Approximate values: calculated results with some random noise added.

Within approximate HSE06 + SOC, the ΔSBH for electrons for Al for Si in plane 1 (site 2, with 1 Ti, 2 Ge and 2 Si as neighbours) at a contact of amorphous Ti0.33(Si,Ge)0.67 on Si0.5Ge0.5, sample 2 comes to about 0.07 eV.
For the ΔSBH for electrons for S substituting for Ge in an amorphous Ti$_{0.33}$(Si,Ge)0.67 contact film on Si$_{0.5}$Ge$_{0.5}$ (sample 3, site 3, 4 Ti and 2 Si neighbors), the approximate HSE06 + SOC value is about 0.26 eV.
The short answer is that the approximate HSE06 (VASP, unrelaxed) ΔSBH for electrons for the B-doped a-Ti$_{0.50}$(Si,Ge)0.50/Si$_{0.5}$Ge$_{0.5}$ contact (sample 13, dopant on Ge site 3 of the film, next to 5 Ti, 1 Ge and 1 Si) is about -0.02 eV.
Approximate r2SCAN (VASP, relaxed) predicts the ΔSBH for electrons for substitutional Sb on Si site 2 (3 Ge and 1 Si neighbors) in layer 5 of the a-Ni$_{0.50}$(Si,Ge)0.50/Si$_{0.5}$Ge$_{0.5}$ interface (sample 4) to be -1.04 eV.
For the ΔSBH for electrons for interstitial B in the amorphous film of an a-Ti$_{0.50}$Si$_{0.50}$/Si contact (site 3, 1 Ti and 2 Si neighbors, sample 6), the approximate r2SCAN (VASP, unrelaxed) value is 0.1 eV.
Q: What is the approximate r2SCAN (VASP, relaxed) ΔSBH for electrons for Al-doped a-Ti$_{0.50}$Si$_{0.50}$/Si contact sample 1 (dopant on Si site 4, layer 3, coordination: 1 Ti + 4 Si)? A: about 0.5 eV.
At the approximate HSE06 (VASP, unrelaxed) level, the ΔSBH for electrons for P_Si on the film side of the a-Ti$_{0.50}$(Si,Ge)0.50/Si$_{0.5}$Ge$_{0.5}$ contact (wide sample 3, site 19, neighbors: 7 Ti + 1 Ge + 1 Si) is 0.03 eV.
The approximate HSE06 + SOC number for the ΔSBH for electrons of Al substituting for Si in plane 3 (site 3, 4 Si neighbors) at the a-Ti$_{0.50}$Si$_{0.50}$/Si interface, wide sample 3 is about 0.2 eV.
The approximate HSE06 + SOC prediction for the ΔSBH for electrons of S-doped a-Ti$_{0.50}$Si$_{0.50}$/Si contact sample 13 (dopant on Si site 2, layer 1, coordination: 2 Ti + 3 Si) is -0.30 eV.
With exchange and correlation described by approximate r2SCAN (VASP, relaxed, k points: 4), the ΔSBH for electrons for interstitial P in the amorphous film of an a-Ni$_{0.50}$Si$_{0.50}$/Si contact (site 2, 1 Ni and 6 Si neighbors, sample 3) is about -0.3 eV.
The predicted ΔSBH for electrons for S for Si in plane 2 (site 3, with 3 Ti and 3 Si as neighbours) at a contact of amorphous Ti0.50Si0.50 on Si, sample 11, using approximate r2SCAN (Ansatz, on VASP's structure, force limit: 0.01), is about 0.15 eV.
Going by approximate HSE06 + SOC, the ΔSBH for electrons for Sb for Si in plane 5 (site 1, with 4 Si as neighbours) at a contact of amorphous Mo0.33Si0.67 on Si, sample 3 should be -1.27 eV.
We consider Se-doped a-Ti$_{0.50}$Si$_{0.50}$/Si contact sample 11 (dopant on Si site 3, layer 2, coordination: 3 Ti + 3 Si), for which the approximate HSE06 + SOC ΔSBH for electrons is -0.15 eV.
The entry for P_Si at the a-Zr$_{0.50}$Si$_{0.50}$/Si contact (plane 3, site 1, 4 Si neighbours, sample 3) records the approximate r2SCAN (VASP, relaxed) ΔSBH for electrons as -0.59 eV.
This section concerns arsenic incorporated interstitially in an amorphous Ti$_{0.50}$(Si,Ge)0.50 film contacting Si$_{0.5}$Ge$_{0.5}$ (site 3 of sample 17, with 3 titanium, 2 germanium and 2 silicon neighbors), whose ΔSBH for electrons in approximate r2SCAN (VASP, unrelaxed, k points: 2) is 0.1 eV.
